Estimates, from a fitted model

compound | ML-estimated work function [electronvolts]
CrAsS4, 4.91
GeH5CBr3N2, 5.03
Bi3S2.99Mo0.01O2, 4.43
AlSbTeF4, 5.44
Cd2B, 4.05
LiCeP2Se6, 4.43
Cd3PbO, 4.34
Ti7Ge, 4.08
Cs3Cr17CoSe28, 4.48
Te0.94Sb0.06, 5.07
Ti2GeTe4, 4.78
AgFeI4, 4.91
BaAgSeF, 4.59
C0.98N0.02, 4.76
LaSi6, 4.13
SrPt4.5V0.5 (space group P6/mmm, no. 191), 4.22
BaCuSeO, 3.97
Mg0.41Sn1.59O2, 4.94
Ba2Si0.5892Ge2.3568, 2.54
La0.72Sr0.28B6, 2.50
RbOs2Sb2, 1.54
Na5Cd4Sn5H4O17V (space group I-4m2, no. 119), 4.34
Ca2C, 2.45
ScIn2, 3.99
CsZnAsSe3, 4.35
BiSeCl, 5.16
KAgGa2Se4, 4.68
Ni0.92Co0.08, 4.94
Ce7.2Pr0.8Ni18P11, 3.60
La0.38Ca0.62B6, 2.68
RbAsP2Se6, 4.79
Cs3SbS3, 3.45